{"compound": "As8Rh2Ir", "space_group": "Cm", "method": "ML-r2SCAN", "cohesion energy [eV per atom]": 4.1}
{"compound": "monoclinic Li3Na2PtO6", "space_group": "C2/m", "method": "ML-r2SCAN", "cohesion energy [eV per atom]": 3.9}
{"compound": "LaV6Ge2AtC2O24", "space_group": "P1", "method": "ML-r2SCAN", "cohesion energy [eV per atom]": 5.6}
{"compound": "tetragonal HfTa3Cu5W", "space_group": "P42/mmc", "method": "ML-r2SCAN", "cohesion energy [eV per atom]": 5.8}
{"compound": "triclinic Sn26Li36Br4O8Zn", "space_group": "P-1", "method": "ML-r2SCAN+rVV10", "cohesion energy [eV per atom]": 3.3}
{"compound": "orthorhombic Zn2TiTe4", "space_group": "Pnma", "method": "ML-r2SCAN", "cohesion energy [eV per atom]": 3.0}
{"compound": "cubic Co24Pt5", "space_group": "I-43m", "method": "ML-r2SCAN", "cohesion energy [eV per atom]": 4.9}
{"compound": "La4NiAg2", "space_group": "Fdd2", "method": "ML-r2SCAN", "cohesion energy [eV per atom]": 4.0}
{"compound": "rhombohedral LaY2Al9", "space_group": "R-3m", "method": "ML-r2SCAN", "cohesion energy [eV per atom]": 4.1}
{"compound": "Sr7Ag4O", "space_group": "C2/m", "method": "ML-r2SCAN", "cohesion energy [eV per atom]": 2.9}
{"compound": "NaBe4SiAs3S2", "space_group": "Pmma", "method": "ML-r2SCAN+rVV10", "cohesion energy [eV per atom]": 4.1}
{"compound": "monoclinic Sr23ReTe4O32", "space_group": "Pm", "method": "ML-r2SCAN", "cohesion energy [eV per atom]": 5.0}
{"compound": "Co15SiB16", "space_group": "Cm", "method": "ML-r2SCAN", "cohesion energy [eV per atom]": 5.7}
{"compound": "Si15H10BrFO2P", "space_group": "P-1", "method": "ML-r2SCAN+rVV10", "cohesion energy [eV per atom]": 4.0}
{"compound": "monoclinic CaGe(PO4)2", "space_group": "C2/c", "method": "ML-r2SCAN", "cohesion energy [eV per atom]": 5.5}
{"compound": "monoclinic La3Y2Cu25Ge5", "space_group": "P21/c", "method": "ML-r2SCAN", "cohesion energy [eV per atom]": 4.2}
{"compound": "triclinic MoSe4", "space_group": "P1", "method": "ML-r2SCAN+rVV10", "cohesion energy [eV per atom]": 3.7}
{"compound": "Ca2Pt3Ga5", "space_group": "P-4m2", "method": "ML-r2SCAN+rVV10", "cohesion energy [eV per atom]": 4.6}
{"compound": "LiCuAl2Te4", "space_group": "Pc", "method": "ML-r2SCAN", "cohesion energy [eV per atom]": 3.3}
{"compound": "monoclinic Pt2HfTe6", "space_group": "C2/m", "method": "ML-r2SCAN+rVV10", "cohesion energy [eV per atom]": 4.3}
{"compound": "ScZnGa6", "space_group": "Cmmm", "method": "ML-r2SCAN", "cohesion energy [eV per atom]": 3.0}
{"compound": "trigonal Ti2B", "space_group": "P-31m", "method": "ML-r2SCAN", "cohesion energy [eV per atom]": 5.7}
{"compound": "monoclinic CuNbF8", "space_group": "P21/c", "method": "ML-r2SCAN+rVV10", "cohesion energy [eV per atom]": 4.5}
{"compound": "tetragonal Ga6Al", "space_group": "P4/mmm", "method": "ML-r2SCAN", "cohesion energy [eV per atom]": 2.8}
{"compound": "rhombohedral ordered CsNa2Sb0.5As0.5", "space_group": "R-3m", "method": "ML-r2SCAN+rVV10", "cohesion energy [eV per atom]": 2.0}
{"compound": "tetragonal Ho2NiIn", "space_group": "P4/mmm", "method": "ML-r2SCAN+rVV10", "cohesion energy [eV per atom]": 4.7}
{"compound": "rhombohedral BiAuS2", "space_group": "R-3m", "method": "ML-r2SCAN+rVV10", "cohesion energy [eV per atom]": 3.4}
{"compound": "rhombohedral Cs9Ag3As2I6", "space_group": "R-3m", "method": "ML-r2SCAN+rVV10", "cohesion energy [eV per atom]": 2.7}
{"compound": "orthorhombic CdPt2Ru3O12", "space_group": "Cmmm", "method": "ML-r2SCAN", "cohesion energy [eV per atom]": 4.5}
{"compound": "hexagonal TaCoRh", "space_group": "P63/mmc", "method": "ML-r2SCAN", "cohesion energy [eV per atom]": 6.4}
{"compound": "orthorhombic Ru2RhSi3", "space_group": "P212121", "method": "ML-r2SCAN", "cohesion energy [eV per atom]": 6.0}
{"compound": "orthorhombic AgCd2AlTe4", "space_group": "Pmn21", "method": "ML-r2SCAN", "cohesion energy [eV per atom]": 2.7}